# Learned estimates of DFT results (not first-principles results)

Compound  Space group  System  Method  Remark  Result
film of magnesium stannide (110) on rhombohedral alumina(01$\bar{1}$2), lattice match 2  -  -  ML-r2SCAN+rVV10 with HSE06 band edges  -  valence band offset (Mg$_{2}$Sn relative to Al$_{2}$O$_{3}$) 5.18 eV
cadmium(10$\bar{1}$0)/monolayer platinum disulfide  -  -  ML-r2SCAN+rVV10 with HSE06 band edges  this method failed a lab check  electron injection barrier 0.72 eV
R-3m Bi2Se3(0001) on P63/mmc MoSe2(0001)  -  -  ML-r2SCAN+rVV10  this method failed a lab check  W$_{sep}$ 0.28 J/m2
Hf8GeSi7  P-1  Ge and Si on each other's sites, charge: 0  ML-DFT (r2SCAN)  -  swap energy ΔE$_{swap}$ for two nearby atoms 0.01 eV
KO$_{6}$Rb  C2/m, monoclinic  -  ML-DFT (r2SCAN)  -  hole effective mass 3.8 mₑ
Sb2MnSe4  R-3m  Sb and Mn on each other's sites, charge: 0  ML-r2SCAN+rVV10  -  swap energy ΔE$_{swap}$ for two nearby atoms 0.37 eV
amorphous SiO$_{2}$/HfO$_{2}$ with a mixed-oxide dipole layer (75% Cs, 25% Be)  -  -  ML-DFT (r2SCAN)  a learned potential made the glass; this method failed a lab check; the HfO2 is largely crystalline  ΔV$_{th}$ -1.914 V
In0.0625Ga0.9375As0.9375P0.0625/In0.375Al0.625As0.4375Sb0.5625 on In0.0625Al0.9375Sb(001)  -  -  ML-HSE06 + spin-orbit coupling  this method failed a lab check  valence band offset (In$_{0.0625}$Ga$_{0.9375}$As$_{0.9375}$P$_{0.0625}$ relative to In$_{0.375}$Al$_{0.625}$As$_{0.4375}$Sb$_{0.5625}$) 0.23 eV